tetragonal Ba2Pb2EuCu3O8 in P4/mmm by ML-hybrid DFT (HSE06) -> predicted band gap 1.36 eV
rhombohedral Be2Ga6Si7Hg5P20 in R-3 by ML-hybrid DFT (HSE06) -> predicted band gap 1.98 eV
orthorhombic Mg5BePoTe5 in Pmn2_1 by ML-hybrid DFT (HSE06) -> predicted band gap 2.94 eV
C17H9Br2NO3Ba in P-1 by ML-hybrid DFT (HSE06) -> predicted band gap 3.23 eV
monoclinic CaCuZnMnSe4 in Pc by ML-hybrid DFT (HSE06) -> predicted band gap 0.16 eV
monoclinic Rb3La2ZrSc18Te6Se9 in C2/m by ML-hybrid DFT (HSE06) -> predicted band gap 0.00 eV
monoclinic CsMn5Br12 in C2/m by ML-hybrid DFT (HSE06) -> predicted band gap 0.00 eV
Ta(SbF6)F4 in P-1 by ML-hybrid DFT (HSE06) -> predicted band gap 7.48 eV
ScHf(CN2)2N in C2/m by ML-hybrid DFT (HSE06) -> predicted band gap 3.24 eV
monoclinic CrSi4O8N2Br in P2_1/m by ML-hybrid DFT (HSE06) -> predicted band gap 2.76 eV
Ruddlesden–Popper Dy2Ti2O5S2 by ML-hybrid DFT (HSE06) (remark: 4f levels left out) -> predicted band gap 1.88 eV
monoclinic LiSr4AsTe3 in Pm by ML-hybrid DFT (HSE06) -> predicted band gap 2.06 eV
orthorhombic Zn5OSe4 in Cmc2_1 by ML-DD-r²SCANH with spin-orbit coupling -> predicted band gap 2.34 eV
trigonal Sr10O(PO4)6 in P3 by ML-hybrid DFT (HSE06) -> predicted band gap 4.64 eV
monoclinic Li2Ca4La2TeSe13 in P2/m by ML-hybrid DFT (HSE06) -> predicted band gap 1.35 eV
triclinic Sr2Ca2MgNiO16 in P-1 by ML-hybrid DFT (HSE06) -> predicted band gap 2.57 eV